Rough figures, taken from calculations and perturbed at random

compound & system & theory & remark & binding energy (positive if they attract) (Fermi level at the conduction band's bottom) [eV] \\
\hline
c-boron nitride & V$_\text{N}$–C$_\text{N}$ center & approximate HSE06 & C_N–v_N can rearrange into a lower defect; v_N can rearrange into a lower defect & -0.67 \\